A fitted model's guesses (not calculations):

Co66Zr17Ta11Cu6 glass (at.%); ML-r²SCAN (remark: a learned potential made the glass); per-atom formation energy 0.00 eV/atom
amorphous Nb37Ti34Ni29 oxide; ML-r2SCAN+rVV10 (remark: a learned potential made the glass); per-atom formation energy -2.79 eV/atom